Machine-learning estimates, not calculations

polar orthorhombic HfO2, S on O's site next to Zr on Hf's site by ML-predicted HSE06 (remark: shallow levels aren't counted) => (+2/0) level measured from the valence band maximum 1.99 eV